Estimates, from a fitted model

Table. ML-estimated melting temperature [kelvin].
Na2LiSb 1011
Ho26Ru8Ga9 1287
NbSm2W2 1708
Cs3TbI6 992
Er7Zr3 (P63/mmc) 1612
Rb3TbF6 1274
Zr2Te17 911
Ho2Pt 1816
SrNb 1297
SrN4O7 617
Tl5S3 698
Gd2Ru3Al9 1687
Cs3ErCl6 1117
NCl5 (Cmc21) 218
AlFe3O4 1816
Tb3Zn6Bi4Pd2 1203
ZrCd2O4 (Fd-3m) 1931
Ce5Rh2 914
CuAg5 1159
BaAl 1090
Ba3Lu2AlAg2F17 1111
Cs2SiPF11 556
Cu3NbS2Se2 1333
Rb3TbCl6 1073